LaRh4Bi12 (Im-3), (100) surface | ML-r²SCAN | specific surface energy 0.6 J/m2
Cu2In2SeS3 (C2), interstitial H | an ML model of the study of a defect (r²SCAN, against HSE06's band edges) (remark: further charges may be stable) | E_f(defect) at EF = (EV + EC)/2 for the most favorable chemical potentials 1.4 eV
Y-Nb-Pt compound YNb2Pt2 (R3) | ML-r²SCAN | plasma energy 2.4 eV
Fe3As4Te2 (P2_1/c), (100) face, from the bulk band edges | ML-HSE06 | ionization energy 5.3 eV
zinc bismuth telluride (Zn5Bi2Te8) (P-3m1), neutral missing Te atom (VTe), μ_Te at the Te-rich limit | ML-r²SCAN+rVV10 | energy of formation 1.9 eV
Ba-Zr-Ag compound BaZr2Ag3 (P4/mmm) | ML-r²SCAN | shear modulus μ 23 GPa
Os(10-10)/ML PbI2 | ML-r²SCAN+rVV10 with HSE06 band edges (remark: this method failed a lab check) | ΦBn 0.2 eV
Y-Sc-Ga compound YSc5Ga3 (P6_3/mcm), neutral missing Sc atom (VSc), μ_Sc at the Sc-rich limit | ML-r²SCAN | energy of formation 1.3 eV
Ti-Zn-Bi compound Ti2ZnBi (P4/mmm), (112) face | ML-r²SCAN+D4 | work function Φ 4.0 eV
La2C2F (C2/c), (001) face | ML-r²SCAN | work function Φ 2.3 eV
scandium copper silver selenide (ScCuAg2Se3) (I-42m) | ML-r²SCAN | bulk modulus B 57 GPa
K2LiTaO4 (P-3m1) | ML-r²SCAN+U | bulk modulus B 67 GPa